* LuMo(PO<sub>4</sub>)<sub>3</sub> (No. 60): ML-r2SCAN rigidity modulus 34.2 GPa
* a-SiO<sub>2</sub>/(Sn,V)O<sub>x</sub>/a-HfO<sub>2</sub> (Sn:V = 75:25 in the interlayer): ML-r2SCAN (remark: a learned potential made the glass; this method failed a lab check; the HfO2 is largely crystalline) gate threshold voltage shift -0.080 V
* LaPdAs (No. 194): ML-r2SCAN electrical resistivity at 300 K 67 micro-ohm cm
* amorphous Zr1O1.45N0.36 on GaN: ML-r2SCAN with hybrid band edges (remark: a learned potential made the glass; this method failed a lab check) CBM of the insulator relative to the semiconductor 0.81 eV
* a-Al<sub>2</sub>O<sub>3</sub> covered by crystalline MoMn: ML-r2SCAN (remark: a learned potential made the glass; this method failed a lab check) effective gate work function φ<sub>m</sub>,eff 4.25 eV
* YTiNi<sub>4</sub> (No. 199), neutral V<sub>Y</sub> defect, Y-rich limit: ML-r2SCAN formation energy E<sub>f</sub> 3.17 eV
* GeO<sub>2</sub>(101) [P4<sub>2</sub>/mnm]/SrMg<sub>2</sub>As<sub>2</sub>(0001) [P-3m1] stack: ML-r2SCAN+rVV10 with HSE06 band edges VBM of the film relative to the substrate -2.90 eV
* Y3Au4Zn2 (Amm2): ML-r2SCAN rigidity modulus 27.4 GPa
* a-FeAlW (atomic ratio Fe:Al:W = 44:30:26): ML-r2SCAN (remark: a learned potential made the glass; the modulus is about 15% above a fully relaxed glass's) E 157 GPa
* melt-quenched amorphous Al<sub>29</sub>Mg<sub>8.2</sub>Si<sub>3.7</sub>O<sub>59.1</sub>: ML-r2SCAN+rVV10 (remark: a learned potential made the glass) E 138 GPa
* TiSiSe (103) surface (No. 129): an ML model of the study of adsorption in HSE06+D4 (starting from r2SCAN's structures) HSE06+D4 adsorption energy of hydrogen -0.34 eV
* TlSmCr<sub>2</sub>O<sub>8</sub> (No. 15): ML-r2SCAN electron effective mass 2.53 m0